Surrogate-model predictions

| compound | method | remark | ideal work of separation [J m-2] |
|---|---|---|---|
| film of Fm-3m Ca(111) on Fm-3m Rh(110) | ML-estimated r2SCAN+rVV10 | - | 3.4 |
| Pbcn W2C(101) on R-3m Tl2O(0001) | ML-estimated r2SCAN+rVV10 | this method failed a lab check: work of separation | 1.5 |